Surrogate-model predictions

{"compound": "wurtzite GaN", "space_group": "P63mc", "system": "1NN complex of a single Mg atom replacing Ga with one P atom in place of a host Ga atom", "method": "ML-estimated HSE06", "neutral binding energy [eV]": 3.77}
{"compound": "monoclinic ZrO2", "space_group": "P21/c", "system": "first-neighbour pair formed by a single Zr vacancy and Ga on the Zr sublattice", "method": "estimated HSE06", "reaction energy gain for Ga_Zr(0) + v_Zr(0) → Ga_Zr–v_Zr(0) [eV]": 1.01}